Values estimated by a neural network for known or invented materials (not simulated directly):

When Pd3B (Imm2) is calculated with ML-r²SCAN, the reflectance (650 nm) is 61.5 %.
We ran ML-r²SCAN on TiPt4Al3 (R-3m) and found that its reflectance (650 nm) is 57.9 %.